Crystal; Space group; System; Theory; Remark; Result
Al24HfGe5O48; P2/m; (101) facet; ML-r2SCAN; -; ionization energy 7.8 eV
V2Cu3Ag3O8; Pnnm; -; ML-HSE06, on the structure from r²SCAN+U; -; electronic permittivity in HSE06 5.5
Hf2TiO2; Immm; -; ML-r2SCAN; -; shear modulus 106 GPa
platinum silicide (101)/barium peroxide (110), coincidence cell 3; -; -; ML-r²SCAN+rVV10 with HSE06 band edges; this method failed a lab check; electron barrier 1.7 eV